{"compound": "MgSc₂Te₄", "space_group": "R3̄m", "method": "ML-r²SCAN and r²SCAN+rVV10", "lattice contribution to the static dielectric constant": 8.4}
{"compound": "NASICON-type KZr₂(AsO₄)₃", "method": "ML-r2SCAN meta-GGA", "lattice contribution to the static dielectric constant": 7.7}
{"compound": "ZnMnGeO₄", "space_group": "P4₁22", "method": "ML-r²SCAN+U and HSE06", "lattice contribution to the static dielectric constant": 7.5}
{"compound": "FeAsO4", "space_group": "Pmmn", "method": "ML-r²SCAN+U and HSE06", "lattice contribution to the static dielectric constant": 7.1}
{"compound": "NaSr4Al3N6", "space_group": "Im-3m", "method": "ML-r2SCAN meta-GGA", "lattice contribution to the static dielectric constant": 10.3}
{"compound": "ZnHgTe₂", "space_group": "R3m", "method": "ML-r2SCAN meta-GGA", "lattice contribution to the static dielectric constant": 5.3}
{"compound": "ScTl₆Fe₂Ag₉O₁₂", "space_group": "C2/c", "method": "ML-r²SCAN+U and HSE06", "lattice contribution to the static dielectric constant": 10.3}
{"compound": "KMg₂TlTe₄", "space_group": "I4̄2m", "method": "ML-r²SCAN and r²SCAN+rVV10", "lattice contribution to the static dielectric constant": 3.74}
{"compound": "RaHf₃Hg₃B₂O₁₃", "space_group": "P3̄", "method": "ML-r2SCAN meta-GGA", "lattice contribution to the static dielectric constant": 16.0}
{"compound": "CaScCF", "space_group": "Pmmn", "method": "ML-r²SCAN and HSE06", "lattice contribution to the static dielectric constant": 18.7}
{"compound": "Ba₂Ca₇Sn₁₆Pd₃W₄O₄₄", "space_group": "P2₁/c", "method": "ML-r2SCAN meta-GGA", "lattice contribution to the static dielectric constant": 15.2}
{"compound": "HgInVF₆", "space_group": "P312", "method": "ML-r²SCAN+U and HSE06", "lattice contribution to the static dielectric constant": 9.7}